Estimates, from a fitted model

# ML-estimated Knoop hardness [GPa]; ML-estimated modulus of elasticity [GPa]; ML-estimated bulk modulus [GPa]; ML-estimated average atomic volume [Å³]
Ti$_{0.98}$W$_{0.02}$S$_2$ is 1.63 69 45.5 19.15
Ca$_{0.931}$Si$_{0.0077}$Sn$_{2.061}$Ge$_{0.0003}$ is 1.67 56 41.9 28.1
Rb3SrMn2Cl9 is 0.68 30.8 24.8 28.4
Co$_4$EuGe$_7$Ti$_4$ is 7.8 198 135 15.22
N$_2$SV$_5$ is 9.9 304 226 11.06